Calculated results with some random noise added

| formula | case | theory | result |
|---|---|---|---|
| bulk 2H-MoS2 | 1NN complex of F occupying one S site with a vacancy on the Mo sublattice | approximate HSE06 | binding energy (positive if they attract) (between neutral defects) 2.35 eV |
| c-In2O3 | hydrogen atom at an interstitial site paired with an O_i interstitial | approximate HSE06 | binding energy (positive if they attract) (Fermi level at mid-gap) 0.04 eV |